Learned estimates of DFT results for real and hypothetical materials.

| crystal | symmetry | method | magnetic moment [μB/atom] |
|---|---|---|---|
| LiIrTeSe | P3m1 | ML-r2SCAN+rVV10 | 0.000 |
| KBa5Bi6O18 | P3 | ML-r²SCAN | 0.000 |